Predictions of a model fitted to DFT.

[ML-LDA] orthorhombic SrLaNiCu2 [Cmcm]: bulk modulus = 58 GPa
[ML-HSE06 with spin–orbit coupling] Hg0.6875Cd0.0625Mg0.25S0.6875Te0.3125/AlAs0.875P0.125 on GaAs0.5625P0.4375(001) (remark: this method failed a lab check): hole barrier from the first layer into the second = 0.3 eV
[ML-r2SCAN+rVV10] triclinic KLiMg6AlVO11 [P-1]: shear modulus = 66 GPa
[ML-r2SCAN+rVV10] TaC(100)/1L WS2 contact: unrelaxed work of separation = 0.6 J/m²
[ML-r2SCAN] monoclinic FrNa2Lu7O12 [C2/m]: estimated band gap = 4.0 eV
[ML-r2SCAN+rVV10] hexagonal CsAgZnBr4 [P63/mmc]: hole mass = 2.0 m_e
[ML-r2SCAN+U] cubic Ca3Mn2V3O12 [Ia-3d]: estimated band gap = 0.1 eV
[ML-r2SCAN] glassy Ni-Co-P-B (22 at.% Co, 15 at.% P and 8 at.% B, balance Ni) (remark: a learned potential made the glass): formation energy = -0.2 eV/atom
[ML-HSE06 with spin–orbit coupling] Mg0.6875Zn0.3125Te/Zn0.375Hg0.625Te heterojunction, pseudomorphic on Zn0.1875Cd0.8125Te(001) (remark: this method failed a lab check): electron barrier from the first layer into the second = -1.3 eV
[ML-r2SCAN] Cd2SeTe(001) contacted by Hf5Ga3: interface energy = -0.2 J/m²
[ML-PBEsol+U] orthorhombic Cu2ZnO3 [Pmmn]: static dielectric constant = 15
[ML-r2SCAN] Sc3AlB5 [C2/c]: shear modulus = 155 GPa
[ML-r2SCAN] NaGa2AgTe4 [I4/mcm], (100) surface: surface energy = 0.2 J/m²
[ML-r2SCAN+rVV10] Pnma NiSi(001) on Cmce Bi2TeO6(110) (remark: this method failed a lab check): work of separation = 3.0 J/m²
[ML-DD-RSH-CAM] monoclinic GaAl2P3 [Cc], Si_Al (remark: further charges may be stable): transition level above valence band (+1/0) = 2.4 eV
[ML-HSE06] rhombohedral BSb3Te6 [R-3m]: estimated band gap = 0.5 eV
[ML-r2SCAN with HSE06 band edges] monoclinic BiRuSe [P21/c], F_Se (remark: further charges may be stable): transition level above valence band (0/-1) = 0.6 eV
[ML-r2SCAN] monoclinic Hf4Be6Ni3Pd2(13-3) [Cm]: work function = 4.2 eV
[ML-r2SCAN] tetragonal HfRu4As4(210) [I4/m]: surface energy = 1.1 J/m²
[ML-r2SCAN+rVV10 with HSE06 band edges] tetragonal NiF2(100)/tetragonal CuGaSe2(101) heterojunction: valence offset (film less substrate) = -3.2 eV
[ML-r2SCAN] Sc3Rh4Ga [Pmmm]: plasma frequency = 2.8 eV
[ML-r2SCAN+rVV10] monoclinic Fr6Tl2TbTe4F23 [C2/m]: shear modulus = 8 GPa
[ML-HSE06] Na3In3Ge2Se6S4 [P-1], (11-2) surface, from the bulk band edges: ionization potential = 6.4 eV
[ML-r2SCAN] glassy Zr-Mg-Zn (12 at.% Mg and 11 at.% Zn, balance Zr) (remark: a learned potential made the glass; the modulus is about 15% above a fully relaxed glass's): Young's modulus = 66 GPa